Within ML-r2SCAN, La9Cu2Sn9Ir3Pt4 [P-3m1] is found to have a formation enthalpy with spin-orbit coupling of -0.9 eV/atom.

Ge16H30Al2N2O2 [C2/c, #15] was studied in ML-r2SCAN + spin-orbit coupling, where its k-linear spin-splitting coefficient of the valence band equals 0.000 eV Å.